Q: What does ML-r2SCAN+rVV10 give for Zr5MnSb3 (space group P-62m)?
A: The reflectance (λ = 650 nm) is 52.0 %.

Q: What does ML-r2SCAN meta-GGA give for Ca2Ag3CuGe4 (space group P4/mmm)?
A: The reflectance (λ = 650 nm) is 73.3 %.

Q: What does ML-r2SCAN meta-GGA give for La2AuSb (space group Cmcm)?
A: The reflectance (λ = 650 nm) is 40.2 %.

Task: estimate the ML-r2SCAN meta-GGA result for BaY3P8 (space group P3m1).
Answer: reflectance (λ = 650 nm) 35.3 %

Q: What does ML-r2SCAN meta-GGA give for Pd5GaSe (space group P4/mmm)?
A: The reflectance (λ = 650 nm) is 65.4 %.

Q: What does ML-r2SCAN meta-GGA give for CaPd9Hg2 (space group Fmmm)?
A: The reflectance (λ = 650 nm) is 61.2 %.

Task: estimate the ML-r2SCAN meta-GGA result for Ba6Sr4Co20Sn5Ge15 (space group P-4m2).
Answer: reflectance (λ = 650 nm) 48.0 %

Q: What does ML-r2SCAN meta-GGA give for Ca2RuIn (space group Immm)?
A: The reflectance (λ = 650 nm) is 54.0 %.

Q: What does ML-r2SCAN meta-GGA give for IrPt5Ni2 (space group Pbam)?
A: The reflectance (λ = 650 nm) is 75.7 %.

Q: What does ML-r2SCAN meta-GGA give for TaV3Co3Ru2Rh3 (space group P-3m1)?
A: The reflectance (λ = 650 nm) is 63.4 %.

Q: What does ML-r2SCAN meta-GGA give for Pu2HfZn3 (space group P4/mmm)?
A: The reflectance (λ = 650 nm) is 56.8 %.

Q: What does ML-r2SCAN meta-GGA give for La6RuRh (space group R-3)?
A: The reflectance (λ = 650 nm) is 58.1 %.

Q: What does ML-r2SCAN meta-GGA give for YFeMn2 (space group R-3m)?
A: The reflectance (λ = 650 nm) is 55.4 %.

Q: What does ML-r2SCAN meta-GGA give for Ca6Mg2V2Pd12Pt13 (space group P3m1)?
A: The reflectance (λ = 650 nm) is 62.6 %.

Task: estimate the ML-r2SCAN+rVV10 result for BaPtBiSi (space group Cmcm).
Answer: reflectance (λ = 650 nm) 46.8 %

Q: What does ML-r2SCAN meta-GGA give for Sc3ZnSi3Ge2 (space group P-62m)?
A: The reflectance (λ = 650 nm) is 56.0 %.